PtNi₄As₂ (#136); ML-r2SCAN meta-GGA (remark: without LO-TO splitting); highest zone-center phonon frequency: 280 cm-1